# ML estimates for possibly hypothetical materials

compound	space group	case	method	remark	result
ScAu3Ga5	Imm2, no. 44	-	ML-r2SCAN, quasi-harmonic to first order	-	direction-averaged linear expansion coefficient α_L(300 K) computed with the r2SCAN functional 15 10⁻⁶/K
amorphous Sb44Si37W19 oxide	-	-	ML-r2SCAN+rVV10	a learned potential made the glass	modulus of elasticity in tension 55 GPa
Pd4Ag3H3	R-3m, no. 166	-	ML-r2SCAN+rVV10, quasi-harmonic to first order	-	direction-averaged linear expansion coefficient α_L(300 K) computed with the r2SCAN functional 15 10⁻⁶/K
junction between β-Al0.25In0.25Ga1.5O3 and β-Al1.25Ga0.75O3, (010) orientation, at the in-plane lattice constant of β-Al0.75In0.25GaO3	-	-	an ML model of a dielectric-dependent hybrid+SOC	this method failed a lab check	valence band lineup (β-Al0.25In0.25Ga1.5O3 measured from β-Al1.25Ga0.75O3) 0.1 eV
SrTe2O7	P-1	interstitial Br	an ML model of the study of a defect (r2SCAN+rVV10, against HSE06's band edges)	further charges may be stable	formation energy of the defect with the Fermi level at mid-gap, under growth conditions that favour it 2.3 eV
Ag2ZnSnS4	I-4	Zn on Ag's site, in the growth that favours it most	ML-r2SCAN+rVV10 with HSE06 band edges	further charges may be stable	defect formation energy at mid-gap 0.3 eV
YB12(110)/Ca2Nb2O7(110) junction	-	-	ML-r2SCAN+rVV10	this method failed a lab check	work of separation 1.4 J m-2
Sb2TeO5	P21/m, no. 11	(100) face	ML-r2SCAN+rVV10	-	ionization potential 5.8 eV
tripotassium antimonide (K3Sb)	Fm-3m, no. 225	antimony vacancy migration, ion charge: 3, path: the easiest	ML-HSE06 on a learned potential's paths	-	migration energy barrier 1.3 eV
CuMn5S8	F-43m, no. 216	(110) face	ML-r2SCAN+rVV10	-	electron work function 5.6 eV
Sr2ZnN2(001)/TeO2(110) junction, coincidence cell 2	-	-	ML-r2SCAN+rVV10	this method failed a lab check	work of separation 1.5 J m-2
Ba3CaIr2S9	Cm, no. 8	-	ML-DFT (r2SCAN)	-	ħω_p 1.3 eV
In0.3125Ga0.6875P/GaSb on GaAs(110)	-	-	ML-HSE06+SOC	this method failed a lab check	valence band lineup (In0.3125Ga0.6875P measured from GaSb) -1.5 eV
amorphous Nb oxynitride with 16% N	-	-	ML-r2SCAN+rVV10	a learned potential made the glass	density 4.6 g/cm3
Nb4Co	R-3m, no. 166	(02-21) face	ML-DFT (r2SCAN)	-	electron work function 3.8 eV
Y2Ru3Si	C2	-	ML-DFT (r2SCAN)	-	K_0 154 GPa
ZrPd3/Si(111) stack, with segregated Pt	-	-	ML-r2SCAN with HSE06 band edges	this method failed a lab check	n-SBH 0.6 eV
molybdenum (Mo)	Im-3m, no. 229	dilute W solute	ML-DFT (r2SCAN)	-	enthalpy of solution from the pure element -0.2 eV
ZnAs	Pbca	Al on As's site	ML-r2SCAN with HSE06 band edges	further charges may be stable	acceptor ionization energy (-/0) 0.1 eV
Zn0.0625Mg0.9375Se/GaP0.25Sb0.75 on InP(001)	-	-	ML-HSE06+SOC	this method failed a lab check	valence band lineup (Zn0.0625Mg0.9375Se measured from GaP0.25Sb0.75) -2.2 eV
Mg2NF(101)/trigonal GeO2(10-11) junction	-	-	ML-r2SCAN+rVV10 with HSE06 band edges	-	valence band lineup (Mg2NF measured from GeO2) 3.0 eV
glassy Si–Ta–Sc–O–N (25.6 at.% Si, 6.8 at.% Ta, 3.6 at.% Sc, 44.8 at.% O and 19.2 at.% N)	-	-	an ML model of a learned potential	-	density 3.8 g/cm3
RuAl2(001)/InTaO4(010) junction	-	-	ML-r2SCAN+rVV10	this method failed a lab check	work of separation 1.7 J m-2
Nb3Sb/AlSb(001) stack	-	-	ML-r2SCAN with HSE06 band edges	this method failed a lab check	n-SBH 1.0 eV